Machine-learning estimates, not calculations

At the surrogate r2SCAN+rVV10 level, tetragonal ZnF$_{2}$(100) with a cubic SrTiO$_{3}$(110) overlayer shows a work of separation of 1.99 J/m².